cubic BP(110)/ε-ZnO<sub>2</sub>H<sub>2</sub>(010) heterostructure by ML-r²SCAN+rVV10 with HSE06 band edges => valence offset (film less substrate) 3.1 eV
Fm-3m Ar(110) on R-3m NaTmS2(10-14) by ML-r²SCAN+rVV10 with HSE06 band edges (remark: 4f levels left out) => valence offset (film less substrate) -5.5 eV
cubic ZnS(100)/trigonal HfS<sub>2</sub>(0001) heterostructure, coincidence cell 2 by ML-r²SCAN+rVV10 with HSE06 band edges => valence offset (film less substrate) 1.0 eV
orthorhombic NdRhO<sub>3</sub>(011)/4H SiC(10-10) heterostructure by ML-r²SCAN+rVV10 with HSE06 band edges (remark: 4f levels left out) => valence offset (film less substrate) -0.2 eV
cubic CsPbBr<sub>3</sub>(110)/tetragonal Ba<sub>2</sub>ZrO<sub>4</sub>(001) heterostructure by ML-r²SCAN+rVV10 with HSE06 band edges => valence offset (film less substrate) 1.5 eV
Pm-3m KZnF3(100) on Cmc21 Bi2SiO5(100) by ML-r²SCAN+rVV10 with HSE06 band edges => valence offset (film less substrate) -1.0 eV
orthorhombic Sr<sub>2</sub>SnS<sub>4</sub>(100)/hexagonal WS<sub>2</sub>(0001) heterostructure by ML-r²SCAN+rVV10 with HSE06 band edges => valence offset (film less substrate) -0.2 eV
orthorhombic La<sub>4</sub>O<sub>4</sub>Se<sub>3</sub>(100)/defect chalcopyrite ZnAl<sub>2</sub>Te<sub>4</sub>(100) heterostructure by ML-r²SCAN+rVV10 with HSE06 band edges => valence offset (film less substrate) 1.0 eV
monoclinic ScTaO<sub>4</sub>(110)/tetragonal AgGaSe<sub>2</sub>(110) heterostructure by ML-r²SCAN+rVV10 with HSE06 band edges => valence offset (film less substrate) -2.9 eV
cubic Si(100)/RbB<sub>3</sub>O<sub>5</sub>(210) [Pna2<sub>1</sub>] heterostructure, coincidence cell 2 by ML-r²SCAN+rVV10 with HSE06 band edges => valence offset (film less substrate) 4.6 eV
tetragonal Cu<sub>2</sub>S(102)/tetragonal FeGa<sub>3</sub>(001) heterostructure by ML-r²SCAN+rVV10 with HSE06 band edges => valence offset (film less substrate) -0.3 eV
cubic ZnGa<sub>2</sub>O<sub>4</sub>(110)/SO<sub>2</sub>(100) [P4<sub>2</sub>/mbc] heterostructure by ML-r²SCAN+rVV10 with HSE06 band edges => valence offset (film less substrate) 0.7 eV
trigonal HfSe<sub>2</sub>(0001)/tetragonal Zr<sub>3</sub>GeO<sub>8</sub>(001) heterostructure by ML-r²SCAN+rVV10 with HSE06 band edges => valence offset (film less substrate) 2.8 eV
PuBr3-type DyCl<sub>3</sub>(021)/orthorhombic ZnSiN<sub>2</sub>(010) heterostructure by ML-r²SCAN+rVV10 with HSE06 band edges (remark: 4f levels left out) => valence offset (film less substrate) -1.1 eV
F-43m GaP(100) on R3m MoS2(0001) by ML-r²SCAN+rVV10 with HSE06 band edges => valence offset (film less substrate) 0.7 eV
I4/mmm Sr2ZnN2(110) on C2/c Y2MoO6(010) by ML-r²SCAN+rVV10 with HSE06 band edges => valence offset (film less substrate) 2.0 eV
cubic SrSe(100)/orthorhombic PbZrO<sub>3</sub>(100) heterostructure, coincidence cell 3 by ML-r²SCAN+rVV10 with HSE06 band edges => valence offset (film less substrate) 0.5 eV
cubic CaSe(100)/tetragonal Rb<sub>2</sub>HgO<sub>2</sub>(101) heterostructure by ML-r²SCAN+rVV10 with HSE06 band edges => valence offset (film less substrate) 1.9 eV
Fm-3m Cs2PbCl6(100) on C2/c CaAl4O7(100) by ML-r²SCAN+rVV10 with HSE06 band edges => valence offset (film less substrate) -0.3 eV
β-BaO<sub>2</sub>H<sub>2</sub>(10-1)/tetragonal CdGeAs<sub>2</sub>(101) heterostructure by ML-r²SCAN+rVV10 with HSE06 band edges => valence offset (film less substrate) -2.7 eV
cubic KTaO<sub>3</sub>(110)/rhombohedral RhF<sub>3</sub>(10-14) heterostructure, coincidence cell 3 by ML-r²SCAN+rVV10 with HSE06 band edges => valence offset (film less substrate) -0.4 eV
tetragonal CdSnP<sub>2</sub>(101)/tetragonal CdSnP<sub>2</sub>(100) heterostructure by ML-r²SCAN+rVV10 with HSE06 band edges => valence offset (film less substrate) 0.0 eV
F-43m AlSb(110) on P63mc AlN(11-20) by ML-r²SCAN+rVV10 with HSE06 band edges => valence offset (film less substrate) 2.6 eV
Pnna GeAsSe(001) on I-42d CuGaS2(110) by ML-r²SCAN+rVV10 with HSE06 band edges => valence offset (film less substrate) -0.5 eV
rhombohedral KLaO<sub>2</sub>(10-14)/trigonal CaSb<sub>2</sub>O<sub>6</sub>(11-20) heterostructure by ML-r²SCAN+rVV10 with HSE06 band edges => valence offset (film less substrate) 1.5 eV
R-3m RbLaS2(10-14) on I-42d AgAlS2(101), fit 2 by ML-r²SCAN+rVV10 with HSE06 band edges => valence offset (film less substrate) -0.1 eV
Pmn21 Cu2CdGeS4(110) on Fm-3m Na2O(110), fit 2 by ML-r²SCAN+rVV10 with HSE06 band edges => valence offset (film less substrate) 0.8 eV
F-43m InP(110) on P63/mmc MoSe2(0001) by ML-r²SCAN+rVV10 with HSE06 band edges => valence offset (film less substrate) -0.2 eV
rhombohedral Ba<sub>2</sub>NF(01-12)/tetragonal Cu<sub>2</sub>CdSnS<sub>4</sub>(001) heterostructure by ML-r²SCAN+rVV10 with HSE06 band edges => valence offset (film less substrate) 0.4 eV
P4/nmm LaSF(001) on Cmcm SnSe(111) by ML-r²SCAN+rVV10 with HSE06 band edges => valence offset (film less substrate) -2.3 eV
tetragonal BaTe<sub>3</sub>(100)/tetragonal CuGaS<sub>2</sub>(101) heterostructure, coincidence cell 2 by ML-r²SCAN+rVV10 with HSE06 band edges => valence offset (film less substrate) -0.1 eV
rhombohedral CdCl<sub>2</sub>(0001)/InSe(0001) [P6<sub>3</sub>/mmc] heterostructure by ML-r²SCAN+rVV10 with HSE06 band edges => valence offset (film less substrate) -3.1 eV